Rough figures, taken from calculations and perturbed at random

monoclinic HfO$_2$ (space group P2$_1$/c, No. 14), complex formed by the Cu interstitial and a La substitutional on Hf ($\mathrm{Cu_{i}}$–$\mathrm{La_{Hf}}$) by approximate HSE → association energy (isolated defects minus complex) for neutral pair from neutral constituents 4.73 eV